Estimates, from a fitted model

Columns: ML-estimated band gap energy [electron volts]; ML-estimated Debye temperature [K]; ML-estimated compression modulus [gigapascals]
Cs2WO4 (cesium tungstate) | 5.4 155 22.3
CsTl0.855Li0.045Cl3 | 2.5 135 16.8
Al0.21H0.07In0.04Ga0.68N | 3.6 624 184
CdSe0.77S0.23 | 1.8 188 55
CeS7Tl2V2 | 1.1 191 30.1
H4HgO2Rb2Se2 | 2.3 159 17.6
Ba3Dy0.4Er1.6O5Cl2 | 5.0 284 71
Ag7As3S11 | 1.8 193 40.7
GeKS4Sc | 2.5 259 28.2
Ba2HgSe3 | 2.0 176 38.9
BrF | 2.7 144 9.6
Te0.91Se0.09 | 0.45 152 20.5
Ga3Li3Se8Si | 3.0 244 35.8
BiNbO6Pt | 2.0 345 144
NdNiS2 (No. 14) | 0.9 323 85
La3Cr0.1In0.9Ge0.5S7 | 2.2 273 59
H4S9Sb2Ti | 1.7 225 18.0
Cs2SnBr5.78F0.22 | 3.0 114 10.6
SnSe0.59S1.41 | 1.8 213 32.1
NaP3Si2 (No. 15) | 1.9 385 50
Si0.1Ge0.9As | 1.0 259 40.6
Ce3GaMnS7 | 2.1 277 63
Be3Fe2Ge6O18 | 3.5 528 132
MgAs1.6V0.4O6 (No. 12) | 3.2 481 75